Read every value below as a machine-learned estimate of what the stated method would give, not as a calculation or measurement. Some random noise has been added.

Property: relaxed work of separation (impurity left on the energetically preferred surface); system: Ag(001) deposited over P at 0.75 monolayer coverage on SrO(001) (rock salt structure) (remark: this method failed a lab check: a work of adhesion's change between two substrates); ML-predicted r2SCAN+rVV10 value: about 0.78 J/m2.
ML-predicted HSE06 association energy (energy released on pairing, with all species neutral) for substitutional Ga on the Ge site adjacent to interstitial W in SiGe, ordered as zinc blende (the real alloy is random): 1.4 eV.
The ML-predicted HSE06 result for the pair binding energy of the C_S substitutional defect directly beside Nb at a site normally held by W in WS2 (P63/mmc) (remark: all defects neutral) is 0.68 eV.
The table lists the ML-predicted HSE06 incremental binding energy (separate cluster and interstitial minus the combined complex, all neutral) for the complex formed when an extra Mn atom between lattice sites joins a cluster of four Ga substituted next to a vacancy in Ge (Fd-3m) as about 2.39 eV.
The ML-predicted HSE06 data give the pair binding energy (energy of the isolated neutral defects minus that of the neutral pair) for germanium with an extra Pd atom between lattice sites sitting right next to a single O interstitial as 0.6 eV.
For substitutional Nb on the Ce site directly beside Si substituting for O in CeO2, the ML-predicted HSE06 pair binding energy (neutral charge states, negative if unbound) is 3.9 eV.
The value we adopt for the ML-predicted r2SCAN relaxed adhesion energy (work per area to split the interface, minimized over which surface keeps the impurity) of the NiAl(110)/rock salt-type TaN(110) stack with 7.3 O atoms per square nanometre between the layers (remark: not checked against measurements) is 0.4 J/m2.
The table lists the ML-predicted r2SCAN interfacial segregation energy for the Er/Si(111) interface with the Sc_i defect (remark: an idealized interface) as -0.53 eV.
Within ML-predicted r2SCAN, the best-site segregation energy (interface minus semiconductor interior) for an interface between amorphous Al0.8Y0.2O1.5 and Ge(001) containing an extra B atom between lattice sites (remark: an idealized interface; a learned potential made the glass) comes to about -1.9 eV.
With the ML-predicted HSE06 functional, the neutral-interstitial binding energy for the dopant-decorated vacancy B3V in germanium with one Ti atom in an interstitial position attached works out to 4.5 eV.
The ML-predicted HSE06 number for the pair binding energy of a complex of Au on the Ga sublattice and an interstitial Ni atom at nearest-neighbour separation in GaAs (remark: all defects neutral) is 1.6 eV.
Property: relaxed separation energy per unit area; system: Nb(110) deposited over B at a coverage of 0.19 ML on anti-rutile-type Ti2N(111) (remark: this method has passed no lab check, and failed one on pairs that react); ML-predicted r2SCAN+rVV10 value: 3.95 J/m2.
The predicted defect-pair binding energy for a pair of adjacent defects in SiGe, ordered as zinc blende (the real alloy is random) comprising Y occupying one Ge site and Ga occupying one Si site (remark: all defects neutral), using ML-predicted HSE06, is 1.0 eV.
Turning to a single C interstitial immediately neighbouring Mg occupying one Ge site in SiGe (F-43m), the ML-predicted HSE06 pair binding energy (energy of the isolated neutral defects minus that of the neutral pair) amounts to 2.5 eV.
For a system consisting of an interstitial Pt atom located at the SiGe(110)/LaSi2 boundary (remark: an idealized interface), the ML-predicted r2SCAN energy of segregation (dopant at the optimal interface site minus dopant in the semiconductor) is -3.4 eV.
